Neural-network predictions for possibly hypothetical materials (not first-principles results).

Task: estimate the ML-r2SCAN result for Ba7SrAl24Ga32 [P4/mmm].
Answer: interband imaginary permittivity ε″ at 1 eV 49.7